Surrogate-model predictions

bct In(001)/SiC(110) [F-43m] interface by ML-r2SCAN+rVV10 (remark: this method failed a lab check: work of separation) -> separation work 1.9 J m⁻²
orthorhombic ScSi(001)/tetragonal ThOS(001) interface by ML-r2SCAN+rVV10 (remark: this method failed a lab check: work of separation) -> separation work 0.8 J m⁻²
orthorhombic VB(111)/hexagonal Zn(0001) interface by ML-r2SCAN+rVV10 -> separation work 2.6 J m⁻²
face-centered cubic Pt(100)/cubic Cu3TaSe4(100) interface by ML-r2SCAN+rVV10 (remark: this method failed a lab check: work of separation) -> separation work 1.7 J m⁻²
tetragonal BaNb4O6(001)/chalcopyrite MgGeP2(001) interface by ML-r2SCAN+rVV10 (remark: this method failed a lab check: work of separation) -> separation work 1.1 J m⁻²
hexagonal Sr(0001)/cubic MgAl2O4(111) interface by ML-r2SCAN+rVV10 (remark: this method failed a lab check: work of separation) -> separation work 2.6 J m⁻²
P6/mmm BaAg5(10-10) on I4/mmm TiGa3(101) by ML-r2SCAN+rVV10 -> separation work 2 J m⁻²
rhombohedral Ni3Se2(01-12)/tetragonal TiAlN2(001) [rock salt (100)] interface by ML-r2SCAN+rVV10 -> separation work 1.2 J m⁻²
CaMoO4(112) (scheelite type)–Hf(0001) interface by ML-r2SCAN+rVV10 (remark: this method failed a lab check: a work of adhesion's change between two substrates) -> ideal work of separation (W_sep) 3 J m⁻²
cubic HfN(100)/monoclinic LuNbO4(010) interface by ML-r2SCAN+rVV10 (remark: this method failed a lab check: work of separation) -> separation work 1.4 J m⁻²
cubic LaPb3(110)/CrSi2-type NbGe2(10-10) interface by ML-r2SCAN+rVV10 -> separation work 2.1 J m⁻²
tetragonal CoPt(001)/tetragonal Zr2Ni(211) interface by ML-r2SCAN+rVV10 -> separation work 5.2 J m⁻²
fcc Cu(100)/cubic TiNiSn(110) interface by ML-r2SCAN+rVV10 (remark: this method failed a lab check: work of separation) -> separation work 3.1 J m⁻²
cubic LaZn(100)/cubic V3Ge(100) interface by ML-r2SCAN+rVV10 -> separation work 3 J m⁻²
Pm-3m PrCd(110) on Fm-3m Pd(100) by ML-r2SCAN+rVV10 -> separation work 4 J m⁻²
B2 TmTl(111)/TiAl3-type NbGa3(001) interface by ML-r2SCAN+rVV10 -> separation work 2.3 J m⁻²